crystal; symmetry; system; functional; remark; result
CuZn(110) on SnO2(110) (rutile structure); -; -; ML-r2SCAN+rVV10; this method failed a lab check; interfacial work of separation 1.53 J/m2
MgSnAs₂; I4̄2d; (110) face; an ML model of the study of adsorption in HSE06+D4 (starting from r2SCAN+rVV10's structures); -; energy of adsorption of oxygen from D4-corrected HSE06 0.35 eV
Na₂SrLa₂S₆·8H₂O; C2/c; -; ML-r2SCAN+rVV10; -; hole effective mass mp* 6.0 m_0
YNiSn; Pnma; -; ML-r²SCAN; -; estimated band-gap energy 0.00 eV
(NH₄)₂PaF₇ (ammonium heptafluoroprotactinate); P2₁/c; (101̄) face, from the bulk band edges; ML-r2SCAN+rVV10; -; E_vac − E_VBM 8.89 eV
Ba2Zn3Ga; Fmmm; (011) surface; ML-PBEsol; -; surface energy σ 0.62 J/m2
Sr₃Si₂O₇; Ccce; (001) face, from the bulk band edges; ML-HSE06; -; E_vac − E_VBM 6.54 eV
Gd₂ThO₅; Cmcm; -; ML-r²SCAN; -; mean linear CTE at 300 K 4.8 ppm/°C